Predictions of a model fitted to DFT.

We ran ML-DFT (r2SCAN) on the (130) Y6C2NS3 surface in C2/m and found that its electron work function is 2.52 eV.

When Ga8Te3Se9O36 in P321 is calculated with ML-DFT (r2SCAN), the compression modulus is 51.6 GPa.

When MgAlPtSO7 in F222 is calculated with ML-r2SCAN+rVV10, without spin-orbit coupling, averaged at 300 K, over all directions, the direction-averaged hole mass is 5.7 m₀.

When the (10-13) Y2TiBeB5 surface in P-6m2 is calculated with ML-DFT (r2SCAN), the E_surf is 2.15 J/m2.

We ran ML-DFT (r2SCAN) on CaInPt in Pnma and found that its plasma energy is 4.28 eV.

We ran ML-DFT (r2SCAN) on Sr4Ga2N in I4/mmm and found that its compression modulus is 36.8 GPa.

We ran ML-hybrid DFT (HSE06) on a-Ge30.8Y3O66.2 (remark: a learned potential made the glass) and found that its predicted band gap including tail states is 4.71 eV.

We ran ML-r2SCAN+rVV10 with HSE06 band edges on a Cu3Ge(100)/Na2Te(110) stack (remark: this method failed a lab check) and found that its electron barrier height is 0.86 eV.

When a dilute Ru solute in W in Pm-3n is calculated with ML-DFT (r2SCAN), the solution energy relative to the elemental solute is 0.11 eV.

When K4Ba2Cu2SnAu12 in P4/mmm is calculated with ML-DFT (r2SCAN), the formation enthalpy is -0.38 eV/atom.

We ran ML-r2SCAN and r2SCAN+rVV10 on Ca6Ge4W3O14 in P1 and found that its total (electronic + ionic) dielectric constant is 15.4.

We ran ML-DFT (r2SCAN) on the (20-25) surface of BaTi2Cd7Sn14O40 in R3m and found that its E_surf is 1.25 J/m2.

We ran ML-r2SCAN with HSE06 band edges on La on O's site in Ca2GeO4 in Pnma (in the growth that favours it most) (remark: further charges may be stable) and found that its defect formation energy with E_F halfway between the VBM and CBM is 3.25 eV.

We ran ML-hybrid DFT (HSE06) on amorphous S87Al13 oxynitride with 30% N (remark: a learned potential made the glass) and found that its predicted band gap including tail states is 4.16 eV.

We ran ML-r2SCAN with HSE06 band edges on a bromine substitutional on oxygen (Br_{O}) in sphene (calcium titanosilicate) in C2/c (in the growth that favours it most) (remark: further charges may be stable) and found that its defect formation energy with E_F halfway between the VBM and CBM is 0.29 eV.

When the (20-1) TlUO3F surface in P21/m is calculated with ML-DFT (r2SCAN), the E_surf is 0.25 J/m2.